Estimates for ideal, clean interfaces

Crystal; Theory; Remark; W_sep [J m-2]
Pm-3n W(110) on Pm-3m SrTl(100); ML-predicted r2SCAN+rVV10; -; 2.75
cubic BaO (100) deposited on orthorhombic perovskite YScO3 (100); ML-predicted r2SCAN+rVV10; -; 1.05
Zr (0001) deposited on BiOCl (001); ML-predicted r2SCAN+rVV10; this method failed a lab check: a work of adhesion's change between two substrates; 2.05
Fm-3m Al(100) on I4/mcm Co2B(101); ML-predicted r2SCAN+rVV10; -; 4.15
tetragonal Ta2Se (001) deposited on hexagonal AuSn (10-11); ML-predicted r2SCAN+rVV10; -; 0.69
P63/mmc Tl(0001) on Fm-3m Pd(100); ML-predicted r2SCAN+rVV10; -; 2.76
tetragonal Ba2TiSi2O8 (100) deposited on orthorhombic Ca3VN3 (010); ML-predicted r2SCAN+rVV10; -; 1.27
Pa-3 RuTe2(111) on P-3m1 CaMg2Sb2(0001); ML-predicted r2SCAN+rVV10; -; 1.01
orthorhombic PtSi (101) deposited on CsCl-type VTc (110); ML-predicted r2SCAN+rVV10; -; 3.87
cubic Ni3Ge (110) deposited on cuprite Cu2O (110); ML-predicted r2SCAN+rVV10; this method failed a lab check: work of separation; 3.02
hexagonal MgB2 (10-11) deposited on cubic Ir (110); ML-predicted r2SCAN+rVV10; -; 4.34
body-centered cubic Mo (110) deposited on tetragonal PdS (001); ML-predicted r2SCAN+rVV10; this method failed a lab check: work of separation; 3.21
bct Pa (101) deposited on rhombohedral B6As (0001); ML-predicted r2SCAN+rVV10; this method failed a lab check: work of separation; 4.14
cubic LaCd (100) deposited on SiC (100) [F-43m]; ML-predicted r2SCAN+rVV10; this method failed a lab check: work of separation; 4.31
cubic ZrRh3 (111) deposited on orthorhombic AlInN2 (010) [wurtzite (10-10)]; ML-predicted r2SCAN+rVV10; this method failed a lab check: work of separation; 2.87
orthorhombic ScSi (001) deposited on rhombohedral Al6Ge5 (10-11); ML-predicted r2SCAN+rVV10; this method failed a lab check: work of separation; 2.09
marcasite-type NiSb2 (010) deposited on orthorhombic CdP2 (100); ML-predicted r2SCAN+rVV10; this method failed a lab check: work of separation; 0.89
I4/mmm Ba2SnO4(001) on Fd-3m ZnAl2O4(100); ML-predicted r2SCAN+rVV10; -; 1.48
hexagonal Mg (0001) deposited on trigonal MgBe2N2 (10-11); ML-predicted r2SCAN+rVV10; this method failed a lab check: work of separation; 0.39
cubic LiZn (110) deposited on cubic HfB12 (110); ML-predicted r2SCAN+rVV10; -; 3.27
P-3m1 CaMg2Sb2(0001) on R-3m Th3N4(0001); ML-predicted r2SCAN+rVV10; -; 1.23
P63/mcm Ti5Si3(0001) on P-6m2 LiPd(0001); ML-predicted r2SCAN+rVV10; -; 3.83
I-42d CuAlSe2(110) on I-42d ZnSiAs2(110); ML-predicted r2SCAN+rVV10; -; 1.38
tetragonal Nb3B2 (111) deposited on cubic YN (100); ML-predicted r2SCAN+rVV10; this method failed a lab check: work of separation; 1.95
hexagonal Mo2GaC (10-12) deposited on tetragonal TaRu (101); ML-predicted r2SCAN+rVV10; -; 4.42
cubic LaH2 (110) deposited on orthorhombic RuSb2 (010); ML-predicted r2SCAN+rVV10; this method failed a lab check: work of separation; 1.42
cubic GaSb (110) deposited on half-Heusler LiAlSi (110); ML-predicted r2SCAN+rVV10; -; 1.68
cubic Ta3Al2C (100) deposited on rhombohedral B (01-12); ML-predicted r2SCAN+rVV10; this method failed a lab check: work of separation; 4.36
face-centered cubic Rh (110) deposited on tetragonal SrCu2O2 (101); ML-predicted r2SCAN+rVV10; this method failed a lab check: work of separation; 1.61
Pm-3m TmAu(111) on P213 CoSi(110); ML-predicted r2SCAN+rVV10; -; 3.07
cubic ZrN (100) deposited on tetragonal Zr2Si (001); ML-predicted r2SCAN+rVV10; -; 3.29
orthorhombic FeB (210) deposited on cubic ScSb (100); ML-predicted r2SCAN+rVV10; -; 1.97